# Properties predicted by machine learning for real and hypothetical materials (not calculations)

crystal	space group	case	theory	remark	result
tetragonal BiOF(001) deposited on trigonal BaMg2Sb2(10-11)	-	-	ML-r2SCAN+rVV10 with HSE06 band edges	-	band offset VBM(BiOF) − VBM(BaMg2Sb2) -4.03 eV
Li(110)/Ti-terminated TiB2(0001)	-	-	ML-r2SCAN+rVV10	this method failed a lab check	ideal work of separation (W_sep) 2.18 J/m2
In0.4375Al0.5625As0.375P0.625/Hg0.4375Cd0.0625Mg0.5S0.8125Se0.125Te0.0625, pseudomorphic on InP(110)	-	-	ML-HSE06 + spin-orbit coupling	this method failed a lab check	band offset CBM(Hg0.4375Cd0.0625Mg0.5S0.8125Se0.125Te0.0625) − CBM(In0.4375Al0.5625As0.375P0.625) -0.73 eV
MgV2O6	P-1	(11-1) face, from the bulk band edges	ML-HSE06	-	ionization energy 9.52 eV
YHf3Ga6Pt3	P4mm	-	ML-r2SCAN	-	formation enthalpy -0.80 eV atom⁻¹
Mo(110)/La2SiO5(−101)	-	-	ML-r2SCAN+rVV10 with HSE06 band edges	-	E_c − E_F at the interface 2.23 eV
YTaNi2Os2Sn2	P-4m2	-	ML-r2SCAN	-	shear modulus 59 GPa
Ir2La	Immm	(015) face	ML-r2SCAN	-	WF 3.44 eV
Pb2Bi2O7	Ima2	-	ML-r2SCAN	-	static relative permittivity 37.7
Y2Se3	Fddd	(010) face	ML-r2SCAN+rVV10	-	ionization energy 5.50 eV
Cs6CdPb8	Pa-3	-	ML-r2SCAN+rVV10	-	predicted bandgap energy 1.02 eV